Machine-learning estimates

| compound | space group | system | functional | remark | result |
|---|---|---|---|---|---|
| Cs2 Ge1 Te3 | C2/m | - | ML-r2SCAN+rVV10 | - | low-frequency dielectric constant 8.1 |
| Na8 P4 Ti1 | Fd-3m | - | ML-r²SCAN | - | electronic part of the relative permittivity (ε_el) 5.49 |
| La | P63/mmc | dilute Sn dopant | ML-r²SCAN | - | impurity solution energy relative to its pure element -1.78 eV |
| tetragonal BaZrN2(001)/rhombohedral RbSmSe2(10-14) interface, fit 2 | - | - | ML-r2SCAN+rVV10 with HSE06 band edges | 4f levels left out | valence band offset of BaZrN2 with respect to RbSmSe2 0.40 eV |
| Al2O3(100) (β-gallia type)–Rh(001) interface | - | - | ML-r2SCAN+rVV10 with HSE06 band edges | - | barrier height Φ_Bn 2.91 eV |
| InxGa1−xSb (x = 0.1875)–AlxGa1−xSb (x = 0.4375) heterointerface on a (001) AlSb substrate | - | - | ML-HSE06 with spin–orbit coupling | this method failed a lab check | valence band offset of In0.1875Ga0.8125Sb with respect to Al0.4375Ga0.5625Sb 0.22 eV |
| In1 La4 O14 Pa2 Pt2 | Cc | - | ML-r2SCAN+rVV10 | - | m_e* 9.0 m_0 |
| B2 Ir5 Mg2 Pd1 | P4/mbm | (110) surface | ML-RPBE | - | OH adsorption energy (RPBE) -0.42 eV |
| Y7O6F9 | C2 | - | ML-HSE06 | - | estimated VBM–CBM gap 6.74 eV |
| amorphous Ge59Se21S20 | - | - | ML-r2SCAN+rVV10 | a learned potential made the glass | volumetric mass density 4.44 g/cm3 |
| Pd3Hf/a-Al2O3 gate stack | - | - | ML-r²SCAN | a learned potential made the glass | unrelaxed W_sep 1.49 J m-2 |
| Ni10Sn3Ge2Sb5 | P-3m1 | - | ML-r2SCAN, quasi-harmonic to first order | - | mean linear thermal expansion coefficient at room temperature from r2SCAN 13.3 ×10⁻⁶ K⁻¹ |